{"formula": "(010) AlLiP2S6 surface", "sg": "C2/c", "case": "from the bulk band edges", "xc": "ML-r2SCAN+rVV10", "VBM depth below vacuum [eV]": 6.64}
{"formula": "Ba6Si2PSe3", "sg": "C2/m", "xc": "ML-r2SCAN+rVV10", "estimated bandgap energy [eV]": 0.12}
{"formula": "(102) chalcopyrite BeGeP2 surface", "xc": "ML-DFT (r2SCAN)", "VBM depth below vacuum [eV]": 5.59}
{"formula": "Ga4HgAs4Te", "sg": "R3m", "case": "at 300 K", "xc": "ML-r2SCAN+rVV10", "phonon thermal conductivity of the isotopically pure crystal [W/(m K)]": 3.7}
{"formula": "(110) Pt3Th surface", "sg": "Pm-3m", "xc": "ML-DFT (r2SCAN)", "electron work function [eV]": 4.20}
{"formula": "HgZnS2", "sg": "I-42d", "xc": "ML-DFT (r2SCAN)", "average electron effective mass [m0]": 0.123}
{"formula": "W3Rh3Pt2", "sg": "Pmmm", "xc": "ML-DFT (r2SCAN)", "estimated bandgap energy [eV]": 0.00}
{"formula": "tantalum monoxide", "sg": "Pm-3m", "xc": "ML-DFT (r2SCAN)", "shear modulus [GPa]": 185}
{"formula": "amorphous Si83Y17 oxynitride with 32% N", "xc": "an ML model of a learned potential", "density [g/cm3]": 3.06}
{"formula": "monolayer ZrS3 on MoSi2(110)", "xc": "ML-r2SCAN+rVV10 with HSE06 band edges", "remark": "this method failed a lab check", "electron Schottky barrier [eV]": 0.10}
{"formula": "Cr(110)/SiC(11−20) (4H type) stack", "xc": "ML-r2SCAN+rVV10 with HSE06 band edges", "electron Schottky barrier [eV]": 1.35}
{"formula": "amorphous Al0.7Nb0.3O1.8 on Si", "xc": "ML-r2SCAN with hybrid band edges", "remark": "a learned potential made the glass; this method failed a lab check", "Ec(insulator) - Ec(semiconductor) [eV]": 0.69}
{"formula": "P-3m1 NiTe2(0001) on R-3c Al2O3(0001)", "xc": "ML-r2SCAN+rVV10", "remark": "this method failed a lab check", "W_sep [J m⁻²]": 0.51}
{"formula": "Ag3Sn(100) (Pmmn)/InSe(0001) (P6_3/mmc) interface", "xc": "ML-r2SCAN+rVV10", "remark": "this method failed a lab check", "W_sep [J m⁻²]": 0.37}
{"formula": "Be(0001)/antifluorite-type Na2O(111) stack", "xc": "ML-r2SCAN+rVV10 with HSE06 band edges", "electron Schottky barrier [eV]": 2.77}
{"formula": "BP(110) covered by Ag3In", "xc": "ML-DFT (r2SCAN)", "specific interface energy γi [J m⁻²]": 1.71}